Rough figures, taken from calculations and perturbed at random

Compound	Symmetry	Case	Theory	Ec − ε(+/0) [eV]
HfO2	Pca2_1, #29	vacancy-Sc pair (V_O–Sc_Hf)	approximate HSE	2.06